Estimates, from a fitted model

Room-temperature ML-estimated melting point of Ca$_4$Nb$_2$O$_9$: 2426 K